Within ML-r2SCAN+rVV10, the (001) surface plane of orthorhombic Mo2WMgSe6 [No. 44] is found to have an ionization potential of 4.33 eV. Within ML-r2SCAN meta-GGA, LaPrRhIrO6 [P21] is found to have a bulk modulus of 197 GPa. Within ML-r2SCAN meta-GGA, Al3Lu in contact with a-SiO2 (remark: a learned potential made the glass; this method failed a lab check) is found to have an effective work function of 3.75 eV. The (01-11) surface plane of trigonal Cs2IrF6 (caesium hexafluoroiridate(IV)) [No. 164] (from the bulk band edges) was studied in ML-HSE06 hybrid DFT, where its ionization potential equals 7.21 eV.